At the ML-r2SCAN with HSE06 band edges level, Ga_As in Cu2AsGaO4 (P-3m1, #164) (defect formation energy minimized over growth conditions) (remark: further charges may be stable) shows a formation energy ΔEf with the Fermi level at the center of the bandgap of 1.4 eV.

According to ML-r2SCAN on a learned potential's paths, interstitial Ni diffusion in Na2NiO2 (Cmc21, #36) (ion charge: 3, path: the easiest) has a migration energy barrier of 0.7 eV.